Machine-learning estimates.

compound & space group & method & result \\
\hline
R32 Ni3S2(01-12) on F-43m GaN(110) & - & ML-r2SCAN+rVV10 & interface dipole 0.13 eV \\
Au$_{2}$FeTi & #123 & ML-DFT-r2SCAN & lowest plasma frequency 3.13 eV \\